Machine-learning estimates, not calculations

We ran ML-HSE06 on an interstitial fluorine atom adjacent to a gallium-for-carbon substitution in 4H-SiC (remark: shallow levels aren't counted) and found that its trap level E$_t$ − E$_v$ (0/-) is 1.53 eV. When an interstitial nickel atom adjacent to an oxygen-for-selenium substitution in 2H-WSe$_2$ (P6$_3$/mmc, hexagonal) is calculated with estimated HSE06, the binding energy E$_b$ (O$_\text{Se}^{×}$ + Ni$_\text{i}^{•}$ ⇌ (O$_\text{Se}$-Ni$_\text{i}$)$^{•}$, isolated defects minus complex) is 0.06 eV.